At the ML-r²SCAN with spin–orbit coupling level, Tl10H16Cl2N2O4 (P-1) shows a k-linear spin-splitting coefficient of the valence band of 0.0000 eV Å.
According to ML-r²SCAN with spin–orbit coupling, RbNaLaI₅ (No. 15) has a k-linear spin-splitting coefficient of the valence band of 0.0000 eV Å.
At the ML-r²SCAN with spin–orbit coupling level, Tl₂Ti₄O₉ (No. 12) shows a k-linear spin-splitting coefficient of the valence band of 0.0000 eV Å.
According to ML-r²SCAN with spin–orbit coupling, Cs₃Hg₂F₇ (No. 139) has a k-linear spin-splitting coefficient of the valence band of 0.0000 eV Å.
According to ML-r²SCAN with spin–orbit coupling, RbPbPS4 (Pnma) has a k-linear spin-splitting coefficient of the valence band of 0.0000 eV Å.
According to ML-r²SCAN with spin–orbit coupling, Cs₂Pd₃Se₄ (No. 69) has a k-linear spin-splitting coefficient of the valence band of 0.0000 eV Å.
According to ML-r²SCAN with spin–orbit coupling, Cs₂AgBi (No. 63) has a k-linear spin-splitting coefficient of the valence band of 0.0000 eV Å.
At the ML-r²SCAN with spin–orbit coupling level, C₁₂H₆As₄ (No. 15) shows a k-linear spin-splitting coefficient of the valence band of 0.0000 eV Å.
At the ML-r²SCAN with spin–orbit coupling level, Li2RaPH (Cmcm) shows a k-linear spin-splitting coefficient of the valence band of 0.0000 eV Å.
According to ML-r²SCAN with spin–orbit coupling, Bi₂SbS₄Br₃N₃Cl₄ (No. 12) has a k-linear spin-splitting coefficient of the valence band of 0.0000 eV Å.
At the ML-r²SCAN with spin–orbit coupling level, ordered Rb₀.₅K₀.₅InI₂ (No. 10) shows a k-linear spin-splitting coefficient of the valence band of 0.0000 eV Å.
At the ML-r²SCAN with spin–orbit coupling level, Sr5Ca5Al6F38 (I4/m) shows a k-linear spin-splitting coefficient of the valence band of 0.0000 eV Å.
At the ML-r²SCAN with spin–orbit coupling level, C11H11IBr2O6S (P-1) shows a k-linear spin-splitting coefficient of the valence band of 0.0000 eV Å.
According to ML-r²SCAN with spin–orbit coupling, Mo2SeBr2 (Cmcm) has a k-linear spin-splitting coefficient of the valence band of 0.0000 eV Å.
According to ML-r²SCAN with spin–orbit coupling, RaTaSbO₆ (No. 163) has a k-linear spin-splitting coefficient of the valence band of 0.0000 eV Å.
According to ML-r²SCAN with spin–orbit coupling, KBiTe2 (R-3m) has a k-linear spin-splitting coefficient of the valence band of 0.0000 eV Å.
According to ML-r²SCAN with spin–orbit coupling, Rb₂TaTlGa₂S₇ (No. 9) has a k-linear spin-splitting coefficient of the valence band of 0.0695 eV Å.
At the ML-r²SCAN with spin–orbit coupling level, AgIn(CO₃)₂ (No. 176) shows a k-linear spin-splitting coefficient of the valence band of 0.0000 eV Å.
According to ML-r²SCAN with spin–orbit coupling, AgGaSiTe₄ (No. 65) has a k-linear spin-splitting coefficient of the valence band of 0.1497 eV Å.
According to ML-r²SCAN with spin–orbit coupling, RaIn₂HfF₈ (No. 10) has a k-linear spin-splitting coefficient of the valence band of 0.0000 eV Å.
At the ML-r²SCAN with spin–orbit coupling level, Ba₂V₂O₇ (No. 74) shows a k-linear spin-splitting coefficient of the valence band of 0.0000 eV Å.
At the ML-r²SCAN with spin–orbit coupling level, Ba3Sc2O5F2 (I4/mmm) shows a k-linear spin-splitting coefficient of the valence band of 0.0000 eV Å.
According to ML-r²SCAN with spin–orbit coupling, PbSnW2O8 (P21) has a k-linear spin-splitting coefficient of the valence band of 0.0915 eV Å.
At the ML-r²SCAN with spin–orbit coupling level, Ra₅In₂Se₈ (No. 64) shows a k-linear spin-splitting coefficient of the valence band of 0.0000 eV Å.
According to ML-r²SCAN with spin–orbit coupling, C₁₅H₈BrNAl₂ (No. 2) has a k-linear spin-splitting coefficient of the valence band of 0.0000 eV Å.
At the ML-r²SCAN with spin–orbit coupling level, Sr3In2As4 (Pnnm) shows a k-linear spin-splitting coefficient of the valence band of 0.0000 eV Å.
At the ML-r²SCAN with spin–orbit coupling level, HfIAu (No. 160) shows a k-linear spin-splitting coefficient of the valence band of 0.5438 eV Å.
According to ML-r²SCAN with spin–orbit coupling, Si2H10Cl2O2Pt (P4/mnc) has a k-linear spin-splitting coefficient of the valence band of 0.0000 eV Å.
According to ML-r²SCAN with spin–orbit coupling, Lu₂TeO₆ (No. 150) has a k-linear spin-splitting coefficient of the valence band of 0.1056 eV Å.
At the ML-r²SCAN with spin–orbit coupling level, C₁₀H₁₄CoN₈O₂ (No. 2) shows a k-linear spin-splitting coefficient of the valence band of 0.0000 eV Å.
According to ML-r²SCAN with spin–orbit coupling, C₁₈H₁₇AuO₄ (No. 2) has a k-linear spin-splitting coefficient of the valence band of 0.0000 eV Å.
At the ML-r²SCAN with spin–orbit coupling level, Sr₂Ca₂GeI₄ (No. 12) shows a k-linear spin-splitting coefficient of the valence band of 0.0000 eV Å.